Machine-learning estimates, not calculations

compound  method  remark  ideal work of separation [J/m2]
antifluorite Ir₂P(111) grown on fcc Pd(100)  ML-predicted r2SCAN+rVV10  -  3.6
P4/mmm FePt(101) on R3m Sb2TeSe2(0001)  ML-predicted r2SCAN+rVV10  this method failed a lab check: work of separation  1.1
tetragonal Cu₂ZnGeSe₄(101) grown on orthorhombic Zn₂SnO₄(010) [spinel (110)]  ML-predicted r2SCAN+rVV10  -  1
TiSi₂(001) [Cmcm] grown on B₂₇-TiB(001)  ML-predicted r2SCAN+rVV10  -  3.6
hcp Os(0001) grown on AlB2-type ThNi₂(0001)  ML-predicted r2SCAN+rVV10  -  4.6
I4/mcm Nb5Ge3(110) on Fm-3m SnTe(110)  ML-predicted r2SCAN+rVV10  this method failed a lab check: work of separation  2.2
cubic TiN(100) grown on post-perovskite CaPtO₃(011)  ML-predicted r2SCAN+rVV10  this method failed a lab check: work of separation  2.9
D8m V₅Si₃(100) grown on cubic LaSn₃(100)  ML-predicted r2SCAN+rVV10  -  3.3
orthorhombic Hf₃AlN(001) grown on cubic CaF₂(110)  ML-predicted r2SCAN+rVV10  this method failed a lab check: work of separation  1
Pm-3m CoAl(110) on Pm-3m ThRh3(100)  ML-predicted r2SCAN+rVV10  -  4.5
cubic TmAu(110) grown on tetragonal AgYTe₂(001)  ML-predicted r2SCAN+rVV10  this method failed a lab check: work of separation  1.2
cubic AcH₂(110) grown on α-Al(110)  ML-predicted r2SCAN+rVV10  -  1.1
Pd(001) on top of HfSiO₄(100)  ML-predicted r2SCAN+rVV10  this method failed a lab check: a work of adhesion's change between two substrates  1.1
hexagonal Sc₅Ge₃(0001) grown on rhombohedral KTbS₂(0001)  ML-predicted r2SCAN+rVV10  this method failed a lab check: work of separation  1.2
C40 NbGe₂(101̄0) grown on rhombohedral SrCN₂(112̄0)  ML-predicted r2SCAN+rVV10  this method failed a lab check: work of separation  1
cubic BaMoO₃(111) grown on cubic CoAl₂O₄(111)  ML-predicted r2SCAN+rVV10  this method failed a lab check: work of separation  2.1
fluorite-type NiSi₂(111) grown on anti-Ruddlesden-Popper Ca₄P₂O(001)  ML-predicted r2SCAN+rVV10  this method failed a lab check: work of separation  1
Pb(001) on top of B-terminated W₂B(001)  ML-predicted r2SCAN+rVV10  this method has passed no lab check, and failed one on pairs that react  1.4
orthorhombic BaAg₂(112) grown on α-Th(111)  ML-predicted r2SCAN+rVV10  -  1.6
cubic MgPd(100) grown on TiSi₂(010) [Cmcm]  ML-predicted r2SCAN+rVV10  -  3.3
Fm-3m Rh2P(110) on P4/mmm MnPt(001)  ML-predicted r2SCAN+rVV10  -  3.7
Pa-3 CuS2(100) on Pm-3m SrHg(110)  ML-predicted r2SCAN+rVV10  -  1.9
face-centered cubic Ag(100) grown on tetragonal PdHg(110)  ML-predicted r2SCAN+rVV10  -  2
orthorhombic Y₃TaO₇(010) grown on tetragonal AgYTe₂(001)  ML-predicted r2SCAN+rVV10  -  1.3
Pmn21 Cu2HgSiSe4(110) on I4/mcm BaTe2(112)  ML-predicted r2SCAN+rVV10  -  0.6
monoclinic Ta₂O₅(110) grown on cubic AlP(110)  ML-predicted r2SCAN+rVV10  -  0.9
hexagonal Be(0001) grown on orthorhombic SrGa₂Te₄(010)  ML-predicted r2SCAN+rVV10  this method failed a lab check: work of separation  0.5
Pm-3m BaNbO3(100) on F-43m InP(100)  ML-predicted r2SCAN+rVV10  this method failed a lab check: work of separation  1.6
body-centered tetragonal In(001) grown on tetragonal TlInSe₂(110)  ML-predicted r2SCAN+rVV10  this method failed a lab check: work of separation  0.7
α-Ti₃AlC₂(0001) grown on tetragonal TiSb₂(112)  ML-predicted r2SCAN+rVV10  -  3.4
tetragonal Mo₃B₂(100) grown on monoclinic Nb₂Se(001)  ML-predicted r2SCAN+rVV10  -  2.6
hexagonal FeSn(0001) grown on hexagonal ZrB₂(112̄0)  ML-predicted r2SCAN+rVV10  -  4